ML estimates for real and hypothetical materials.

amorphous Al43Mg31Se26 oxide
functional: ML-r2SCAN meta-GGA
remark: a learned potential made the glass
formation energy per atom (ΔEf): -2.7 eV atom⁻¹

TaPt9O (space group P4/mmm), (001) surface
functional: ML-r2SCAN meta-GGA
WF: 6.0 eV